Calculated results with some random noise added

formula; symmetry; system; method; remark; result
monoclinic HfO2; -; one F atom in place of a host O atom adjacent to H at an interstitial site; approximate HSE06; -; position of the 0/-2 level above the VBM 5.07 eV
c-Si; -; Sb substituting for Si as a nearest neighbour of the H_i defect; approximate HSE06; -; binding energy for Sb_Si(+1) + H_i(-1) → Sb_Si–H_i(0) 1.37 eV
monoclinic ZrO2; P21/c; Cl on O's site next to Y on Zr's site; approximate HSE06; the host may rearrange around Cl_O–Y_Zr(+2); CBM-referenced depth of ε(+4/+2) 5.04 eV
wurtzite GaN; P63mc; Ca_Ga-V_Ga complex; approximate HSE06; "the host may rearrange around Ca_Ga–v_Ga(0); Ca_Ga–v_Ga can rearrange into a lower defect"; binding energy (positive if they attract) (Ca_Ga(-1) + v_Ga(+1) → Ca_Ga–v_Ga(0)) 1.7 eV
α-quartz SiO2; -; nearest-neighbour configuration of the C-on-Si substitution and a single Li interstitial; approximate HSE06; C_Si–Li_i can rearrange into a lower defect; binding energy associated with C_Si(0) + Li_i(0) → C_Si–Li_i(0) 2.1 eV
wurtzite AlN; -; Ca atom occupying an Al site paired with Zn substituting for Al; approximate HSE06; -; binding energy (positive if they attract) (Fermi level at the valence band's top) 0.23 eV
Hf0.5Zr0.5O2 in hafnia's polar orthorhombic form, with Hf and Zr in alternate (001) planes; -; complex of C at a site normally held by O and C at a site normally held by O at nearest-neighbour separation; approximate HSE06; a level of C_O–C_O may be missing; -2/-4 ionization level above the VBM 5.38 eV
bixbyite In2O3; -; complex of substitutional Zn on the In sublattice and a H atom at an interstitial site; approximate HSE06; the host may rearrange around Zn_In(+1); binding energy with the Fermi level at the host's own trapped hole's level 0.07 eV
4H-SiC; -; arsenic in place of one silicon atom paired with substitutional arsenic on the silicon sublattice; approximate HSE06; -; binding energy evaluated at the valence band's top -1.13 eV
germanium; -; B replacing a Ge atom paired with Bi replacing a Ge atom; approximate HSE06; -; fixed-charge binding energy (q = 0) 0.61 eV
tetragonal GeO2; -; Ge vacancy beside F on the O site; approximate HSE06; "the host may rearrange around F_O–v_Ge(0); F_O–v_Ge can rearrange into a lower defect"; (0/-2) level measured from the valence band maximum 1.35 eV